# Output of a DFT surrogate for real and hypothetical materials

Crystal  Theory  Remark  Estimated optical band gap (Tauc) [eV]
amorphous Hf58Te42 oxide  ML-r2SCAN with HSE06's shift  a learned potential made the glass; this method failed a lab check  4.0
38.9Ta2O5·44.4ZrO2·16.7TiO2 glass  ML-r2SCAN with HSE06's shift  a learned potential made the glass; this method failed a lab check  4.5
67SiO2·26CaO·7HfO2 glass  ML-r2SCAN with HSE06's shift  a learned potential made the glass; this method failed a lab check  6.5
46.7Al2O3·20Y2O3·33.3HfO2 glass  ML-r2SCAN with HSE06's shift  a learned potential made the glass; this method failed a lab check  5.8
amorphous aluminum strontium lanthanum oxynitride (Sr/(Al+Sr+La) = 0.13, La/(Al+Sr+La) = 0.13, N/(N+O) = 0.36)  ML-r2SCAN with HSE06's shift  a learned potential made the glass; this method failed a lab check  4.2
Sb12Te11Se77 glass  ML-r2SCAN with HSE06's shift  a learned potential made the glass; this method failed a lab check  1.1
amorphous Si90Co10 oxide  ML-r2SCAN with HSE06's shift  a learned potential made the glass; this method failed a lab check  5.5
Hf0.55Al0.25Si0.2O1.607N0.179 glass  ML-r2SCAN with HSE06's shift  a learned potential made the glass; this method failed a lab check  4.8
amorphous Si35Zn30Al23W12 oxide  ML-r2SCAN with HSE06's shift  a learned potential made the glass; this method failed a lab check  4.7
98.5BaO·1.5Nb2O5 glass  ML-r2SCAN with HSE06's shift  a learned potential made the glass; this method failed a lab check  3.5
Ge2As20Te78 glass  ML-r2SCAN with HSE06's shift  a learned potential made the glass; this method failed a lab check  0.6
amorphous Hf48Sc26Si26 oxynitride with 13% N  ML-r2SCAN with HSE06's shift  a learned potential made the glass; this method failed a lab check  4.5
73.4HfO2·17.7Al2O3·8.9Sc2O3 glass  ML-r2SCAN with HSE06's shift  a learned potential made the glass; this method failed a lab check  5.6
Ge20Sb16Te4Se60 glass  ML-r2SCAN with HSE06's shift  a learned potential made the glass; this method failed a lab check  1.6
amorphous Si70Ge14Al10Zn6 oxide  ML-r2SCAN with HSE06's shift  a learned potential made the glass; this method failed a lab check  5.7
61HfO2·39SrO glass  ML-r2SCAN with HSE06's shift  a learned potential made the glass; this method failed a lab check  5.4
As8Sb37Se55 glass  ML-r2SCAN with HSE06's shift  a learned potential made the glass; this method failed a lab check  1.3
50.9Ta2O5·37.7Al2O3·11.3TiO2 glass  ML-r2SCAN with HSE06's shift  a learned potential made the glass; this method failed a lab check  4.6
Si0.6Lu0.26B0.14O0.72N0.72 glass  ML-r2SCAN with HSE06's shift  a learned potential made the glass; this method failed a lab check  4.7
42.9Sc2O3·57.1SrO glass  ML-r2SCAN with HSE06's shift  a learned potential made the glass; this method failed a lab check  5.1
Sb7Te45Se48 glass  ML-r2SCAN with HSE06's shift  a learned potential made the glass; this method failed a lab check  0.7
61.1SiO2·27.8BaO·8.3P2O5·2.8Li2O glass  ML-r2SCAN with HSE06's shift  a learned potential made the glass; this method failed a lab check  6.6
75.8TeO2·24.2Al2O3 glass  ML-r2SCAN with HSE06's shift  a learned potential made the glass; this method failed a lab check  3.8
amorphous Si53Zr27Al20 oxynitride with 22% N  ML-r2SCAN with HSE06's shift  a learned potential made the glass; this method failed a lab check  4.3